ML estimates for possibly hypothetical materials (not calculations):

[ML-r2SCAN] BaGa2As (P2_1/m), pair of As_Ga and Ga_As antisite defects, charge: 0: energy required to interchange two atoms on nearby lattice sites = 1.11 eV
[ML-r2SCAN] MgAl (Pm-3m), pair of Mg_Al and Al_Mg antisite defects, charge: 0: energy required to interchange two atoms on nearby lattice sites = 0.36 eV